* V4As3/In2AsP(001): ML-r²SCAN interface energy 0.97 J/m²
* tin arsenide (Fm-3m, no. 225), (100) face: ML-GGA-PBEsol surface energy 0.47 J/m²
* junction between InxAl1−xAs (x = 0.9375) and Zn0.1875Cd0.3125Mg0.5Se grown on GaSb(001): ML-HSE06 + spin-orbit coupling (remark: this method failed a lab check) electron barrier from the first layer into the second 0.79 eV
* hafnium manganese oxide (HfMnO4) (I4_1/amd, no. 141): ML-DD-r2SCANH with spin-orbit coupling predicted band gap 2.88 eV